# Estimates from a network trained on simulations

Rb2YbCdSb2 (P-4m2); ML-r2SCAN+rVV10; estimated Eg 0.04 eV
CaZn10Al2 (Fmmm, No. 69); ML-r2SCAN meta-GGA; estimated Eg 0.00 eV
amorphous Al46Fe32Y18La4 oxide; ML-r2SCAN with HSE06's shift (remark: a learned potential made the glass; this method failed a lab check); estimated Eg (Tauc) 4.42 eV
tetragonal Zr5Te4(110)/tetragonal AlGaAs2(100) [zincblende (110)] Schottky contact; ML-r2SCAN+rVV10 with HSE06 band edges (remark: this method failed a lab check); electron injection barrier 0.92 eV
Sc2V3Ge4S18 (P-1, No. 2); ML-r2SCAN meta-GGA; static dielectric constant ε0 11.4
Pt2Ag (Pnma); ML-r2SCAN meta-GGA; shear modulus 56 GPa
Ca5MgBe8Mo2Ru6 (Cmmm, No. 65); ML-r2SCAN meta-GGA; unscreened plasma frequency 2.98 eV
Mn5Zn12Ir16Pd3Rh4 (Immm, No. 71); ML-r2SCAN meta-GGA; estimated Eg 0.00 eV
a-B0.7Zn0.3O1.35/indium arsenide gate stack; ML-r2SCAN with hybrid band edges (remark: a learned potential made the glass; this method failed a lab check); CBO (B0.7Zn0.3O1.35 − InAs) 3.88 eV
NaZn2AlS4 (I-42m, No. 121), Zn_Al defect; ML-r2SCAN with HSE06 band edges (remark: further charges may be stable); (+/0) charge transition level above the VBM 0.49 eV
amorphous germanium-arsenic (32 at.% Ge and 68 at.% As); ML-r2SCAN with HSE06's shift (remark: a learned potential made the glass; this method failed a lab check); estimated Eg (Tauc) 0.72 eV
Pm-3m LaZn(111) on P42/mnm SnO2(100); ML-r2SCAN+rVV10 with HSE06 band edges (remark: this method failed a lab check); electron injection barrier -0.69 eV
cubic aluminum(110) on a tetragonal zinc antimonate (101) substrate; ML-r2SCAN+rVV10 (remark: this method failed a lab check); work of separation 3.01 J/m²
C18H22I2N2O7 (C2, No. 5); ML-r2SCAN+rVV10; shear modulus 5.6 GPa
Sr2Au3Sn4Rh (P-4m2, No. 115); ML-r2SCAN meta-GGA; estimated Eg 0.00 eV
Ti4Bi6Se5O25 (C2/c, No. 15); ML-r2SCAN+rVV10; shear modulus 36.9 GPa